Within ML-r2SCAN meta-GGA, orthorhombic Y₃Ag₉Al₂ (Immm) is found to have a reflectance (650 nm) of 71.0 %. tetragonal Ta₄Co₄Mo (I4/mmm) was studied in ML-r2SCAN meta-GGA (remark: probably metallic, and in good metals electrons carry most of the heat), where its minimum lattice thermal conductivity equals 0.97 W/(m K). Within ML-r2SCAN meta-GGA, ZrFe6Si6 (P6/mmm) is found to have a vibrational free energy (1000 K) of -262 meV/atom. Ba2Sr8YRu2Au3 (R3m) was studied in ML-r2SCAN meta-GGA, where its lowest plasmon equals 6.8 eV. orthorhombic BaGaON (Pca2₁) was studied in ML-r2SCAN meta-GGA, where its hole polaron binding equals 173 meV. Within ML-r²SCAN+rVV10, amorphous 58Ga₂O₃–32In₂O₃–10Al₂O₃ (mol%) (remark: a learned potential made the glass) is found to have a mean bond length of 1.978 Å. Within ML-r2SCAN meta-GGA, tetragonal La₂Pd₃In₄Si (P-4m2) is found to have a density of 7.95 g/cm³. Within ML-r2SCAN meta-GGA, hexagonal LiCd₂ReO₆ (P6₃) (300 K) is found to have a heat capacity weighted anharmonic linewidth percent of frequency of 5.11. tetragonal ZrCrN (P4/nmm) was studied in ML-r2SCAN meta-GGA, where its interband ε2 (0.75 eV) equals 23.6. trigonal Ca₃Ir₂Zn₂As₄ (P-3m1) was studied in ML-r2SCAN meta-GGA, where its spin polarisation of current equals 0 %. Within ML-r2SCAN meta-GGA, rhombohedral BaAl₉Ni₃PtAu₃ (R-3m) is found to have a sunlight absorbed by an opaque piece of 39.6 %. orthorhombic Y₂AuS (Cmcm) was studied in ML-r2SCAN meta-GGA, where its reflectance (550 nm) equals 47.5 %.